{"compound": "orthorhombic Ca2Au2Cd (101) surface", "space_group": "Immm, #71", "method": "ML-r2SCAN+rVV10", "surface energy γ [J/m²]": 0.93}
{"compound": "CuAl2 contact to Ge (111)", "method": "ML-r2SCAN", "interfacial energy γ [J/m²]": 0.79}
{"compound": "Al0.25Ga0.75P/GaP on GaAs(001)", "method": "ML-HSE06 with spin–orbit coupling", "remark": "this method failed a lab check", "CBO (second layer − the first layer) [eV]": 0.04}
{"compound": "monoclinic In2CuAg3S6", "space_group": "Cm, #8", "system": "neutral Cu vacancy, μ_Cu at the Cu-rich limit", "method": "ML-r2SCAN+rVV10", "E_form [eV]": 1.59}
{"compound": "tetragonal Cd4Se3S", "space_group": "P4/mmm, #123", "method": "ML-r2SCAN+rVV10", "B_0 [GPa]": 70}
{"compound": "Hf2BN", "space_group": "R-3m", "system": "(0001) surface", "method": "ML-r2SCAN", "surface energy γ [J/m²]": 2.54}
{"compound": "amorphous Sr65Al35 oxynitride with 46% N", "method": "ML-r2SCAN+rVV10", "remark": "a learned potential made the glass", "formation energy [eV per atom]": -2.13}
{"compound": "hexagonal LaO(NO3)", "space_group": "P-62c, #190", "method": "ML-r2SCAN", "estimated E_g [eV]": 2.13}
{"compound": "Ge2P2Se6", "space_group": "Pc", "method": "ML-r2SCAN+rVV10", "direction-averaged phonon thermal conductivity of the isotopically pure crystal at 300 K from the Boltzmann transport equation with r2SCAN [W/(m K)]": 0.79}
{"compound": "cubic AlGe2 (111) surface", "space_group": "Fm-3m, #225", "method": "ML-r2SCAN", "electron work function [eV]": 4.56}
{"compound": "InSe (0001) [P-6m2] with a Co2Si (001) overlayer, coincidence cell 2", "method": "ML-r2SCAN+rVV10", "remark": "this method failed a lab check", "work of separation [J/m²]": 0.82}
{"compound": "P63/mmc V2AlC(0001) on I4/mmm K2HgO2(001)", "method": "ML-r2SCAN+rVV10 with HSE06 band edges", "remark": "this method failed a lab check", "n-type Schottky barrier height [eV]": 2.58}